Properties predicted by machine learning for real and hypothetical materials

NiMg2O3 (Immm), (011) facet by ML-DFT (r2SCAN) → surface energy 1.75 J m-2
amorphous Y0.9Si0.1O1.13N0.28 on GaN by ML-r2SCAN with hybrid band edges (remark: a learned potential made the glass; this method failed a lab check) → CBO (barrier for electrons) 1.34 eV